Estimated by a model fitted to DFT

The 0 state of Zr substituting Cd and migrating via a Cd vacancy in zinc-blende CdTe was studied in ML-estimated HSE06, where its migration barrier equals 1.39 eV.
The La_Cu-Ta_Cu pair in Cu2O in Pn-3m was studied in ML-estimated HSE06, where its energy lowering upon pairing, La_Cu(0) + Ta_Cu(+1) → La_Cu–Ta_Cu(+1) equals 0.48 eV.
Within ML-estimated HSE06, P on Hf's site next to interstitial O in polar orthorhombic HfO2 is found to have an energy released by the reaction P_Hf(-1) + O_i(-2) → P_Hf–O_i(-3) of 0.68 eV.
The Hf_Mo-C_i pair in 2H-MoS2 was studied in ML-estimated HSE06, where its binding energy of the pair in charge state +1 equals 1.67 eV.
The Si_Zr-Zn_Zr pair in HfZrO4 in Pc (an ordered alloy) was studied in ML-estimated HSE06, where its binding energy of the pair in charge state -1 equals 0.79 eV.
Within surrogate HSE06, the nearest-neighbour pair of Nb on the In sublattice and a single Si atom replacing O in InGaZnO4 in P2/m (an ordered alloy) is found to have a Fermi-level-dependent binding energy at mid-gap of -0.27 eV.
Al on the Si site paired with Te on the N site in sinoite (Si2N2O) was studied in estimated HSE06, where its equilibrium binding energy at the conduction band's bottom equals -0.28 eV.
A nearest-neighbor pair of C substituting for O and substitutional Be on the Ge sublattice in alpha-quartz GeO2 was studied in estimated HSE06 (remark: shallow levels aren't counted), where its +4/+3 level below the conduction band minimum equals 4.92 eV.
The 1NN complex of Ta at a site normally held by Ga with H at an interstitial site in beta-Ga2O3 was studied in ML-HSE06, where its binding energy when E_F lies at mid-gap equals -0.69 eV.
Within ML-estimated HSE06, the first-neighbour pair formed by one C atom in an interstitial position and F on the Si sublattice in 4H-SiC in P63mc is found to have a binding energy at E_F = mid-gap of 4.45 eV.
The Ti interstitial in the +2 charge state in tetragonal ZrO2 was studied in ML-estimated r2SCAN, where its migration enthalpy equals 2.18 eV.
Within ML-HSE06, a nearest-neighbor pair of a Cr_i interstitial and a Zr_Al substitution in α-Al2O3 in R-3c (remark: shallow levels aren't counted) is found to have a +2/+1 level, VBM-referenced of 4.22 eV.
The nearest-neighbour pair of a single Cr interstitial and the Hf_Al substitutional defect in wurtzite AlN was studied in ML-HSE06 (remark: shallow levels aren't counted), where its transition level above valence band (0/-1) equals 5.14 eV.
Within surrogate HSE06, the Cu_Si substitutional defect as a nearest neighbour of a single H interstitial in alpha-quartz SiO2 in P3221 is found to have a binding energy (positive if they attract) (Cu_Si(0) + H_i(+1) → Cu_Si–H_i(+1)) of 1.32 eV.
Within ML-estimated HSE06, F on O's site next to Sb on La's site in rhombohedral LaAlO3 in R-3c is found to have a binding energy for F_O(+1) + Sb_La(-2) + 2 e⁻ → F_O–Sb_La(-3) of 0.6 eV.
Within estimated HSE06, a complex of Mn on the Al site and Mn replacing an Al atom in zinc-blende AlAs (remark: shallow levels aren't counted) is found to have a 0/-1 ionization level above the VBM of 0.92 eV.
Within ML-predicted HSE06, a complex of Cr at an interstitial site and Sc occupying one Mg site at nearest-neighbour separation in rock-salt MgO is found to have a fixed-charge binding energy for Sc_Mg(+1) + Cr_i(+1) → Sc_Mg–Cr_i(+2) of -0.36 eV.
Within ML-predicted HSE06, the 1NN complex of an empty In lattice site with Te occupying one P site in zinc-blende InP in F-43m (remark: shallow levels aren't counted) is found to have a 0/-1 thermodynamic level (from VBM) of 0.43 eV.
Te on N's site next to interstitial Cr in β-Si3N4 was studied in surrogate HSE06, where its binding energy when E_F lies at mid-gap equals 0.05 eV.
Within ML-HSE06, phosphorus on the nitrogen site next to a fluorine interstitial in h-BN in P63/mmc (remark: shallow levels aren't counted) is found to have an energy of the +1/0 transition above the valence band top of 2.47 eV.
O occupying one Si site as a nearest neighbour of Pt on the Ge sublattice in SiGe, ordered as zinc blende (the real alloy is random) was studied in ML-estimated HSE06, where its pair binding energy for a Fermi level at the valence band's top equals 0.98 eV.
Within ML-estimated HSE06, the As_O-As_O pair in hexagonal La2O3 in P-3m1 is found to have a fixed-charge binding energy (q = +8) of -0.49 eV.
The H interstitial immediately neighbouring the Sn_Zn substitutional defect in zinc-blende ZnTe was studied in ML-estimated HSE06, where its neutral binding energy equals 1.53 eV.
Within ML-predicted HSE06, the La_In-Na_In complex in bixbyite In2O3 in Ia-3 is found to have a binding energy (positive if they attract) (La_In(0) + Na_In(0) → La_In–Na_In(0)) of 0.6 eV.
Mg on Sc's site next to interstitial Cr in bixbyite Sc2O3 was studied in ML-predicted HSE06, where its binding energy (positive if they attract) (Mg_Sc(-1) + Cr_i(-1) → Mg_Sc–Cr_i(-2)) equals 0.03 eV.
Fe on interstitial sites [+3] in TiO2 in P42/mnm (rutile) was studied in ML-predicted r2SCAN, where its hopping barrier for long-range diffusion equals 1.25 eV.
Within estimated HSE06, a complex of sulfur replacing an oxygen atom and a carbon interstitial in rutile SnO2 in P42/mnm is found to have a pair binding energy for a Fermi level at the conduction band's bottom of 0.39 eV.
Within surrogate r2SCAN, Sr_i in the +2 charge state in diamond is found to have an energy barrier for diffusion (excluding formation) of 2.7 eV.
Within ML-estimated HSE06, a nearest-neighbor pair of a Cl atom at an interstitial site and Br on the N site in wurtzite GaN in P63mc is found to have a complex binding energy, Br_N(+2) + Cl_i(+1) → Br_N–Cl_i(+3) of -0.93 eV.
Within ML-predicted HSE06, the +2 state of Pd interstitial in BeO (wurtzite) is found to have an energy barrier for diffusion (excluding formation) of 1.41 eV.
One N atom in place of a host O atom in the first coordination shell of the Mg-on-Sr substitution in tetragonal SrTiO3 in I4/mcm was studied in ML-estimated HSE06, where its energy released by the reaction Mg_Sr(0) + N_O(+4) → Mg_Sr–N_O(+4) equals 0.73 eV.
Se on O's site next to Sr on Hf's site in hafnon, HfSiO4 was studied in ML-estimated HSE06, where its neutral binding energy equals 3.01 eV.